Machine-learning estimates, not calculations

NaHF₂ (01-12) [R-3m] with a Co₂MnAl (110) [Fm-3m] overlayer was studied in ML-predicted r²SCAN+rVV10 (remark: this method failed a lab check: work of separation), where its ideal work of separation equals 0.5 J/m².
Ir (111) on a TaN-terminated TaN (11−21) (ε-TaN type) substrate was studied in ML-predicted r²SCAN+rVV10 (remark: this method has passed no lab check, and failed one on pairs that react), where its ideal work of separation equals 3.8 J/m².
Rb₂P₃ (001) [Fmmm] with a Ni₃Se₂ (10-11) [R32] overlayer was studied in ML-predicted r²SCAN+rVV10 (remark: this method failed a lab check: work of separation), where its ideal work of separation equals 0.4 J/m².
Cd (0001) on a lithiophosphate-structured Li₃PO₄ (110) substrate was studied in ML-predicted r²SCAN+rVV10 (remark: this method failed a lab check: a work of adhesion's change between two substrates), where its ideal work of separation equals 0.4 J/m².
Within ML-predicted r²SCAN+rVV10, CuBr (110) [F-43m] with a MoB (001) [I4₁/amd] overlayer (remark: this method failed a lab check: work of separation) is found to have an ideal work of separation of 1.4 J/m².
LaN (100) [Fm-3m] with a SrMg₂As₂ (0001) [P-3m1] overlayer was studied in ML-predicted r²SCAN+rVV10, where its ideal work of separation equals 1.3 J/m².
Within ML-predicted r²SCAN+rVV10, ScPt (111) [Pm-3m] with a MoP (0001) [P-6m2] overlayer is found to have an ideal work of separation of 3.5 J/m².
SnSe₂ (0001) [P-3m1] with a NiSi (001) [Pnma] overlayer was studied in ML-predicted r²SCAN+rVV10 (remark: this method failed a lab check: work of separation), where its ideal work of separation equals 1.1 J/m².